{"compound": "rhombohedral ZnCuSeTe", "space_group": "#160", "method": "ML-r2SCAN meta-GGA", "E_form [eV/atom]": -0.4}